Surrogate-model predictions

| Formula | Functional | Remark | Work of separation [J/m²] |
|---|---|---|---|
| Co(0001) on Na2O(110) (antifluorite structure) | estimated r2SCAN+rVV10 | this method failed a lab check: a work of adhesion's change between two substrates | 1.2 |
| Fd-3m NdMg2(111) on P4/mmm TiAlN2(001) [rock salt (100)] | estimated r2SCAN+rVV10 | - | 1.7 |
| NbP (101) [I4₁md]/CdCN₂ (11-20) [R-3m] junction | estimated r2SCAN+rVV10 | this method failed a lab check: work of separation | 1.2 |
| HgF₂ (111) [Fm-3m]/Sr₃Ti₂O₇ (001) [I4/mmm] junction | estimated r2SCAN+rVV10 | - | 0.9 |
| Rh (111) [Fm-3m]/Ta (110) [Im-3m] junction | estimated r2SCAN+rVV10 | - | 6 |
| ZnSe (111)A [F-43m]/AgCuS (001) [Cmcm] junction | estimated r2SCAN+rVV10 | - | 1.5 |
| LaInO₃ (001) [Pnma]/BaZrO₃ (110) [Pm-3m] junction | estimated r2SCAN+rVV10 | - | 2.9 |
| Ce(111) on Ta-ended TaN(10−12) (tungsten carbide structure) | estimated r2SCAN+rVV10 | this method has passed no lab check, and failed one on pairs that react | 3.2 |
| Zr (10-11) [P6₃/mmc]/OsSb₂ (010) [Pnnm] junction | estimated r2SCAN+rVV10 | this method failed a lab check: work of separation | 3.6 |
| NiSi (011) [Pnma]/Zr (0001) [P6₃/mmc] junction | estimated r2SCAN+rVV10 | - | 4.2 |
| Ir₃Ge₇ (110) [Im-3m]/CoGe (100) [C2/m] junction | estimated r2SCAN+rVV10 | - | 2.5 |
| RhTe (10-10) [P6₃/mmc]/BaPd (010) [Cmcm] junction | estimated r2SCAN+rVV10 | - | 1.3 |
| Pd (111)/rock salt-type TiC (110) | estimated r2SCAN+rVV10 | this method has passed no lab check, and failed one on pairs that react | 4.4 |
| Ni₃P (100) [I-4]/LiI (100) [Fm-3m] junction | estimated r2SCAN+rVV10 | this method failed a lab check: work of separation | 1 |
| Pm-3m ScRh3(111) on P-6m2 LiPd(10-11) | estimated r2SCAN+rVV10 | - | 3 |
| La (0001) [P6₃/mmc]/LaCu₂ (0001) [P6/mmm] junction | estimated r2SCAN+rVV10 | - | 2.6 |
| NiF₂ (100) [P4₂/mnm]/RbCaF₃ (110) [Pm-3m] junction | estimated r2SCAN+rVV10 | - | 1 |
| P2/c InTaO4(010) on Pnma LaAsTe(001) | estimated r2SCAN+rVV10 | - | 1 |
| P63/mmc Re(10-11) on I4/mmm Bi2O2Se(112) | estimated r2SCAN+rVV10 | this method failed a lab check: work of separation | 2.2 |
| BaZnF₄ (010) [Cmc2₁]/K₂SnCl₆ (110) [Fm-3m] junction | estimated r2SCAN+rVV10 | - | 0.2 |
| Ta (110) [Im-3m]/V₃Ge (110) [Pm-3n] junction | estimated r2SCAN+rVV10 | - | 5.3 |
| HfH₂ (101) [I4/mmm]/FeAs₂ (010) [Pnnm] junction | estimated r2SCAN+rVV10 | this method failed a lab check: work of separation | 2 |
| I4/m Nb4N5(100) on F-43m CdS(111)A | estimated r2SCAN+rVV10 | this method failed a lab check: work of separation | 1.5 |
| Pd₃B (001) [Pnma]/ScNiBi (110) [F-43m] junction | estimated r2SCAN+rVV10 | this method failed a lab check: work of separation | 2.6 |